Machine-learning estimates, not calculations

## monoclinic zirconia, gallium–vacancy defect pair (GaO–VZr)
ML-predicted HSE06 results
pairing energy (positive means attraction) for n-type limit, E$_{F}$ = E$_{c}$: -0.42 eV

## ordered Hf$_{0.5}$Zr$_{0.5}$O$_{2}$ (space group Pc), phosphorus–titanium defect pair (PZr–TiHf), ordered alloy
surrogate HSE06 results
remark: shallow levels aren't counted
(2-/4-) CTL above the VBM: 5.06 eV

## alpha-alumina, tin–hydrogen defect pair (Sn$_{Al}$–H$_{i}$)
estimated HSE06 results
pairing energy (positive means attraction) for Sn$_{Al}$ (q = -1) + H$_{i}$ (q = -1) → (Sn$_{Al}$-H$_{i}$) (q = -2): 0.3 eV

## 4H-silicon carbide (space group P6$_{3}$mc), carbon–chromium defect pair (C$_{i}$–Cr$_{i}$)
estimated HSE06 results
remark: shallow levels aren't counted
(0/1-) CTL above the VBM: 2.82 eV

## C (carbon) (space group Fd$\bar{3}$m), boron–silicon defect pair (BC–SiC)
estimated HSE06 results
pairing energy (positive means attraction) for neutral defects: 0.29 eV

## monoclinic hafnium oxide (space group P2$_{1}$/c), indium–lithium defect pair (InHf–LiHf)
ML-predicted HSE06 results
pairing energy (positive means attraction) for In$_{Hf}$ (q = -1) + Li$_{Hf}$ (q = 0) → (In$_{Hf}$-Li$_{Hf}$) (q = -1): 0.56 eV

## cubic gallium arsenide, yttrium–hydrogen defect pair (Y$_{Ga}$–H$_{i}$)
ML-predicted HSE06 results
pairing energy (positive means attraction) for n-type limit, E$_{F}$ = E$_{c}$: 0.36 eV

## wurtzite zinc oxide, vacancy–lithium defect pair (V$_{O}$–Li$_{i}$)
ML-predicted HSE06 results
pairing energy (positive means attraction) for E$_{F}$ = E$_{v}$ + E$_{g}$/2: -0.63 eV

## orthorhombic yttrium fluoride, interstitial gold diffusion, singly negative
ML-estimated r2SCAN results
migration barrier: 1.02 eV

## ceria (CeO$_{2}$), carbon–sodium defect pair (C$_{O}$–Na$_{i}$)
ML-HSE06 results
remark: shallow levels aren't counted
(7+/5+) CTL above the VBM: 1.77 eV

## c-boron nitride, lutetium–lutetium defect pair (LuB–LuB)
estimated HSE06 results
pairing energy (positive means attraction) for Lu$_{B}$ (q = 0) + Lu$_{B}$ (q = +1) → (Lu$_{B}$-Lu$_{B}$) (q = +1): 0.68 eV

## beta-silicon nitride (space group P6$_{3}$/m), zinc–hydrogen defect pair (Zn$_{Si}$–H$_{i}$)
ML-HSE06 results
remark: shallow levels aren't counted
(1-/3-) CTL above the VBM: 4.8 eV